Estimates, from a fitted model

Each compound, then its ML-estimated elastic constant C11 [gigapascals]
Ba2 Bi1: 45
Ta0.1Mo0.9: 470
Ge0.8Sn0.2: 110
Cs3CoHg3PtF15: 54
Ce1 Sb12 Si4: 100
Mg1 N2: 140
As2 K2 O13 P2 Ti1: 100
FeCu3: 160